Estimates, from a fitted model

compound | ML-estimated thermal conductivity [W/(m K)]
Mn$_{2}$NbCrO$_{6}$, 2.78
Zr$_{0.88}$Y$_{0.12}$O$_{1.926}$, 2.53
BaCaB$_{4}$SO$_{7}$, 2.67
Rb$_{2}$Li$_{6}$Eu$_{3}$Y$_{3}$Cl$_{26}$, 1.06
LiGdMgSe$_{3}$, 1.36
TiAsBr7O, 0.70
Mn$_{2}$Si$_{3}$, 8.0
Sn$_{0.03}$C$_{0.97}$, 445
Sn0.7CuCr1.3S4, 1.35
MnCu(PS3)2, 2.23
TaNb$_{10}$, 39.6
Cs$_{5}$Cd$_{2}$Cl$_{9}$, 0.67
NaAg9Se5, 0.237
RbNa2P, 1.23
ZrBi$_{2}$Se$_{6}$, 1.25
Al$_{0.9}$Co$_{0.49}$Ir$_{0.49}$Zr$_{1.12}$, 7.0
KTa$_{6}$SnCl$_{18}$, 1.44
MgSnAs$_{2}$, 5.6
SrBaNi, 4.79
Ca$_{2.88}$Mn$_{0.03}$Al$_{1.5}$Ga$_{0.5}$Fe$_{0.09}$Si$_{3}$O$_{12}$, 4.85
HfMnSb, 9.2
Al0.94Ga0.06N, 38.4
Sn$_{3}$P$_{4}$Pt, 5.2
LuB$_{2}$BrO$_{4}$, 3.87
CrAsSe3, 1.97
BaGeS2, 1.28
Yb$_{3}$Al$_{5}$Te$_{12}$, 0.97
Al$_{1.6}$Ga$_{0.4}$O$_{3}$, 10.9
La$_{3}$CCl$_{5}$, 1.16
Na$_{5}$LiHfMgAs$_{4}$, 1.21
Ca$_{3}$Gd$_{2}$Hf$_{5}$O$_{16}$, 1.98
Ta2NiS6, 8.4